TaCe3Si4 (space group Cmmm), (110) facet
functional: an ML model of the study of adsorption in HSE06 (starting from r2SCAN's structures)
adsorption energy E_ads of OH calculated with the HSE06 hybrid functional: -1.77 eV

amorphous Ge–Si–Te (59 at.% Ge, 22 at.% Si and 19 at.% Te)
functional: ML-r2SCAN with HSE06's shift
remark: a learned potential made the glass; this method failed a lab check
predicted E_g (Tauc): 0.55 eV

monolayer GeS on Nb2CS2
functional: ML-r2SCAN+rVV10 with HSE06 band edges
remark: this method failed a lab check
Schottky barrier Φ_n: 2.15 eV

TiSb–SiGe(110) interface
functional: ML-DFT-r2SCAN
interfacial energy σ: 0.73 J/m²

Cu(111) on Sr-ended SrHfO3(010) (orthorhombic perovskite structure)
functional: ML-r2SCAN+rVV10 with HSE06 band edges
Schottky barrier Φ_n: 2.67 eV

Sn2HgLiBS5 (space group P1), substitutional Se on the S site
functional: an ML model of the study of a defect (r2SCAN+rVV10, against HSE06's band edges, with one trapped carrier's self-interaction removed)
remark: further charges may be stable
defect formation energy at mid-gap under the most favorable growth conditions: 0.07 eV

La2O2Se(0001)/ZnGeP2(110) stack
functional: ML-r2SCAN+rVV10
remark: this method failed a lab check
separation work: 0.81 J/m²

AuPt2Pd2IrNi2Cu2 (space group P4/mmm)
functional: ML-DFT-r2SCAN
plasma frequency: 5.00 eV